# Learned estimates of DFT results

Calculations on Ag(111)/MgGeP2(100) with ML-r2SCAN+rVV10 (remark: this method failed a lab check) yield an ideal work of separation (W_sep) of 1.3 J m⁻².

Calculations on Pm(0001)/K2SiF6(110) with ML-r2SCAN+rVV10 (remark: this method failed a lab check) yield an ideal work of separation (W_sep) of 0.5 J m⁻².